Machine-learning estimates, not calculations

Pnma ZrGe(001)/I4/mcm Ta5Ge3(110) interface / ML-estimated r2SCAN+rVV10 / work of separation: 3.28 J/m²
Pm-3m ErMg(110)/Fd-3m Si(110) interface / ML-estimated r2SCAN+rVV10 (remark: this method failed a lab check: work of separation) / work of separation: 3.1 J/m²
Pmn21 TaIrTe4(001)/I-42d CuInSe2(101) interface / ML-estimated r2SCAN+rVV10 (remark: this method failed a lab check: work of separation) / work of separation: 0.32 J/m²
P63/mmc Nb2AlC(0001)/P4/mmm Ca3BN3(110) interface / ML-estimated r2SCAN+rVV10 (remark: this method failed a lab check: work of separation) / work of separation: 2.23 J/m²
P-6m2 NbN(10-11)/I4/m Hf5Te4(110) interface / ML-estimated r2SCAN+rVV10 / work of separation: 2.34 J/m²
Cmcm TaB(010) on Fddd Sc2S3(001) / ML-estimated r2SCAN+rVV10 (remark: this method failed a lab check: work of separation) / work of separation: 2.12 J/m²
Pm-3n Mo3Ge(100)/Cmc21 Rb2Se3(010) interface / ML-estimated r2SCAN+rVV10 (remark: this method failed a lab check: work of separation) / work of separation: 1.73 J/m²
I-42d AgAlS2(110)/Fddd Sc2Se3(001) interface / ML-estimated r2SCAN+rVV10 / work of separation: 0.55 J/m²